Estimated by a model fitted to DFT

formula & functional & remark & interfacial work of separation [J/m2] \\
\hline
hexagonal TaB$_2$(10-11)/orthorhombic PdGe(101) interface & estimated r2SCAN+rVV10 & - & 2.24 \\
β-Co(100)/trigonal SiO$_2$(01-11) interface & estimated r2SCAN+rVV10 & this method failed a lab check: work of separation & 1.7 \\
α-Al(111)/tetragonal TiAl(110) interface & estimated r2SCAN+rVV10 & - & 2.67 \\
CuPd(110) in contact with Ta-terminated 211 MAX-structured Ta$_2$AlC(0001) & estimated r2SCAN+rVV10 & this method has passed no lab check, and failed one on pairs that react & 4.82 \\
Sr(001) in contact with delafossite-structured PtCoO$_2$(01−12) & estimated r2SCAN+rVV10 & this method has passed no lab check, and failed one on pairs that react & 2.22 \\
tetragonal Ca$_4$Sb$_2$O(001)/α-GaF$_3$(10-14) interface & estimated r2SCAN+rVV10 & - & 1.11 \\
P-6m2 LiPd(10-10) on Pa-3 CuS2(100) & estimated r2SCAN+rVV10 & - & 1.91 \\
face-centered cubic Rh(111)/WC-type ZrTe(10-11) interface & estimated r2SCAN+rVV10 & - & 3.76 \\
Bi(0001) in contact with anti-CdI2-structured Nb$_2$C(0001) & estimated r2SCAN+rVV10 & this method has passed no lab check, and failed one on pairs that react & 2.14 \\
orthorhombic Mo$_2$C(010)/zinc-blende AgI(111)B interface & estimated r2SCAN+rVV10 & this method failed a lab check: work of separation & 1.8 \\
P6/mmm HfB2(10-11) on Pm-3m ThRh3(100) & estimated r2SCAN+rVV10 & - & 5.22 \\
hexagonal Nb$_2$GaC(0001)/cubic InP(111)B interface & estimated r2SCAN+rVV10 & this method failed a lab check: work of separation & 3.69 \\
A15 Cr$_3$Si(110)/orthorhombic HfSi(110) interface & estimated r2SCAN+rVV10 & - & 4.25 \\
cubic ScAl$_3$(111)/orthorhombic LaGaO$_3$(110) interface & estimated r2SCAN+rVV10 & this method failed a lab check: work of separation & 1.38 \\
P21/c MoO2(100) on P2/c YTaO4(11-1) & estimated r2SCAN+rVV10 & this method failed a lab check: work of separation & 1.34 \\
face-centered cubic Ac(100)/tetragonal Cr$_5$B$_3$(112) interface & estimated r2SCAN+rVV10 & - & 2.99 \\
tetragonal YB$_4$(001)/cubic LiZn(100) interface & estimated r2SCAN+rVV10 & - & 3.18 \\
tetragonal Nb$_{21}$S$_8$(110)/tetragonal FePd(001) interface & estimated r2SCAN+rVV10 & - & 4.75 \\
rhombohedral Cs$_2$O(10-14)/monoclinic BiS$_2$(10-1) interface & estimated r2SCAN+rVV10 & - & 0.99 \\
hexagonal Re(10-10)/cubic BaSnO$_3$(110) interface & estimated r2SCAN+rVV10 & this method failed a lab check: work of separation & 2.45 \\
trigonal Sm$_2$O$_2$S(0001)/trigonal Pd$_3$P$_2$S$_8$(0001) interface & estimated r2SCAN+rVV10 & - & 0.26 \\
bct In(101)/rhombohedral double perovskite Ba$_2$BiSbO$_6$(0001) interface & estimated r2SCAN+rVV10 & this method failed a lab check: work of separation & 0.96 \\
Chevrel-phase Mo$_3$Te$_4$(01-12)/monoclinic Cu$_2$GeS$_3$(010) interface & estimated r2SCAN+rVV10 & this method failed a lab check: work of separation & 0.44 \\
F-43m NiMnSb(100) on I-4 Ni3P(110) & estimated r2SCAN+rVV10 & - & 3.01 \\
P4/nmm TaMoN(001) on F-43m TmNiSb(110) & estimated r2SCAN+rVV10 & this method failed a lab check: work of separation & 1.76 \\
tetragonal NbP(103)/α-Al(100) interface & estimated r2SCAN+rVV10 & - & 2.23 \\
hexagonal Nb$_4$AlC$_3$(0001)/cubic GaN(111)B interface & estimated r2SCAN+rVV10 & this method failed a lab check: work of separation & 4.55 \\
tetragonal Ta$_2$Se(001)/orthorhombic TiSi(110) interface & estimated r2SCAN+rVV10 & - & 0.7 \\
cubic Nb$_3$Ge(100)/cubic Ta$_3$Al$_2$C(100) interface & estimated r2SCAN+rVV10 & - & 4.69 \\
hexagonal PdTe(10-10)/tetragonal Pr$_2$O$_2$Te(103) interface & estimated r2SCAN+rVV10 & this method failed a lab check: work of separation & 0.62 \\
hexagonal Nb$_3$Se$_4$(10-10)/cubic Si(111) interface & estimated r2SCAN+rVV10 & this method failed a lab check: work of separation & 1.8 \\
body-centered cubic Nb(110)/cubic ScPt$_3$(111) interface & estimated r2SCAN+rVV10 & - & 4.5 \\